Estimated by a model fitted to DFT

## zinc germanium arsenide (100)/silicon (100) junction
ML-predicted r2SCAN+rVV10 results
W_sep: 1.6 J/m^2

## F-43m BeTe(100) on I-42d SiO2(001)
ML-predicted r2SCAN+rVV10 results
W_sep: 1.82 J/m^2

## P63/mmc Pt2B(0001) on F-43m GaAs(111)B
ML-predicted r2SCAN+rVV10 results
remark: this method failed a lab check: work of separation
W_sep: 2.57 J/m^2

## zirconium dihydride (101)/Co2MnAl (100) junction
ML-predicted r2SCAN+rVV10 results
W_sep: 3.1 J/m^2

## platinum(II) sulfide (112)/manganese telluride (10-12) junction
ML-predicted r2SCAN+rVV10 results
W_sep: 1.25 J/m^2

## LuMg (110)/zinc germanium phosphide (110) junction
ML-predicted r2SCAN+rVV10 results
remark: this method failed a lab check: work of separation
W_sep: 2.71 J/m^2

## niobium-tin (100)/ZrIr3 (100) junction
ML-predicted r2SCAN+rVV10 results
W_sep: 5.31 J/m^2

## pentavanadium trisilicide (100)/silver oxide (100) junction
ML-predicted r2SCAN+rVV10 results
remark: this method failed a lab check: work of separation
W_sep: 5.04 J/m^2

## Pm-3m LuPd(100) on R-3c LaAlO3(01-12)
ML-predicted r2SCAN+rVV10 results
remark: this method failed a lab check: work of separation
W_sep: 1.67 J/m^2

## cobalt digermanide (110)/lithium sulfide (110) junction
ML-predicted r2SCAN+rVV10 results
remark: this method failed a lab check: work of separation
W_sep: 0.93 J/m^2

## dirhodium phosphide (110)/copper gallium sulfide (101) junction
ML-predicted r2SCAN+rVV10 results
remark: this method failed a lab check: work of separation
W_sep: 1.22 J/m^2

## Pm-3m HfIr3(111) on P6/mmm FeSn(0001)
ML-predicted r2SCAN+rVV10 results
W_sep: 4.92 J/m^2

## I-42d CdSnAs2(110) on F-43m BN(110)
ML-predicted r2SCAN+rVV10 results
W_sep: 0.45 J/m^2

## Mo3B2 (100)/iron platinum (101) junction
ML-predicted r2SCAN+rVV10 results
W_sep: 4.18 J/m^2

## R-3c GaF3(0001) on P42/mnm SnO2(100)
ML-predicted r2SCAN+rVV10 results
W_sep: 1.2 J/m^2

## V3Ge (111)/neodymium oxyselenide (0001) junction
ML-predicted r2SCAN+rVV10 results
remark: this method failed a lab check: work of separation
W_sep: 2.49 J/m^2